Estimates for ideal, clean interfaces

Pna21 MgSiN2(010) on P2/c YTaO4(001) was studied in ML-estimated r2SCAN+rVV10, where its interface separation energy equals 2.84 J/m².